Neural-network predictions for possibly hypothetical materials (not first-principles results).

* ZnSrAsF [C2/c, monoclinic], 300 K: ML-r2SCAN κ_lat without phonon-isotope scattering 3.3 W m⁻¹ K⁻¹
* Al6Nb4Ba3Ge6 [Cmcm, orthorhombic]: ML-r2SCAN plasma energy 1.89 eV
* AlLuTeO6 [P-31c, trigonal], (10-12) face, from the bulk band edges: ML-HSE06 valence band maximum below the vacuum level 8.74 eV
* Ta2B (001) (I4/mcm) on an YInO3 (11-20) (P63cm) substrate: ML-r2SCAN+rVV10 (remark: this method failed a lab check) separation work 2.85 J m-2